## CrMnP2 (chromium manganese phosphide) (P2_1/m, monoclinic), (30-1) face
ML-RPBE results
oxygen adsorption energy calculated with the RPBE functional: -0.2 eV

## Ti6ZnSn (R32), (10-14) surface
ML-DFT (r2SCAN) results
ΔE_NH3* (r2SCAN): -1.4 eV

## ScVC2 (scandium vanadium carbide) (R-3m, rhombohedral), (10-14) face
ML-DFT (r2SCAN) results
energy of hydrogen adsorption with the regularized-restored SCAN (r²SCAN) functional: -0.9 eV

## Dy5AlS4 (dysprosium aluminum sulfide) (I4/m, tetragonal), (001) face
ML-RPBE results
nitrogen adsorption energy calculated with the RPBE functional: -1.0 eV

## CsRb2Cu3As2 (R-3m), (0001) surface
ML-RPBE results
hydrogen adsorption energy calculated with the RPBE functional: 0.8 eV

## Co2VSi (cobalt vanadium silicide) (I4/mmm, tetragonal), (110) face
ML-RPBE results
chlorine adsorption energy calculated with the RPBE functional: -1.6 eV

## C3H3NO2S2 (P2_1/c, monoclinic), (100) face
ML-RPBE results
hydrogen adsorption energy calculated with the RPBE functional: 0.6 eV

## Mo7In2As5S10 (C2/m, monoclinic), (31-1) face
ML-DFT (r2SCAN) results
ΔE_H2O* (r2SCAN): -0.8 eV

## Sc5SbAs4 (I4/m, tetragonal), (100) face
an ML model of the study of adsorption in HSE06+D4 (starting from r2SCAN's structures) results
HSE06-D4 E_ad of H: 0.6 eV

## YRu2RhC (yttrium ruthenium rhodium carbide) (P4/mmm, tetragonal), (111) face
ML-DFT (r2SCAN) results
ΔE_OOH* (r2SCAN): 2.1 eV

## Sr5Fe3Hg2Ir9 (Pm-3), (201) surface
an ML model of the study of adsorption in HSE06 (starting from r2SCAN's structures) results
ΔE_N* (HSE06): -0.8 eV

## Si4Bi3 (R-3m, rhombohedral), (0001) face
ML-DFT (r2SCAN) results
energy of chlorine adsorption with the regularized-restored SCAN (r²SCAN) functional: -0.2 eV

## ScPdGa5 intermetallic (P4/mmm, tetragonal), (112) face
an ML model of the study of adsorption in HSE06 (starting from r2SCAN's structures) results
ΔE_S* (HSE06): -1.4 eV

## Pd2CuZn3Ti3Ta (Pm, monoclinic), (101) face
ML-BEEF-vdW, on RPBE's structures results
energy of adsorption E_ad of nitrogen at the BEEF-vdW level: -2.2 eV

## Ni7PdIn8 intermetallic (P-1, triclinic), (001) face
an ML model of the study of adsorption in HSE06 (starting from r2SCAN+rVV10's structures) results
ΔE_H* (HSE06): -0.5 eV

## CaAlC (R-3m), (11-26) surface
ML-RPBE results
RPBE E_ad(CO): -1.3 eV

## SrCoRhGe2 (strontium cobalt rhodium germanide) (I-4m2, tetragonal), (312) face
ML-DFT (r2SCAN) results
ΔE_CH3* (r2SCAN): 0.4 eV

## NiAu4 intermetallic (I4/m, tetragonal), (121) face
ML-DFT (r2SCAN) results
energy of chlorine adsorption with the regularized-restored SCAN (r²SCAN) functional: -0.8 eV

## Ca3ThSiNi4 (Pmna), (111) surface
ML-BEEF-vdW, on RPBE's structures results
CH3 adsorption energy (BEEF-vdW): 0.2 eV

## PdRu3Pb4 intermetallic (P2_1/m, monoclinic), (102) face
an ML model of the study of adsorption in HSE06 (starting from r2SCAN's structures) results
ΔE_H* (HSE06): -0.5 eV

## Mg2VIr5Si2 (P4/mbm), (100) surface
an ML model of the study of adsorption in HSE06+D4 (starting from r2SCAN's structures) results
adsorption energy E_ads of NH3 calculated using HSE06 with the D4 dispersion correction: -1.4 eV

## fcc gallium, (111) face
ML-RPBE results
carbon adsorption energy calculated with the RPBE functional: 3.8 eV

## CaPt10Sb6 (calcium platinum antimonide) (Pnma, orthorhombic), (101) face
ML-RPBE results
nitrogen adsorption energy calculated with the RPBE functional: 1.1 eV

## FeGe (Pm-3m), (310) surface
ML-RPBE results
RPBE E_ad(CO): -1.2 eV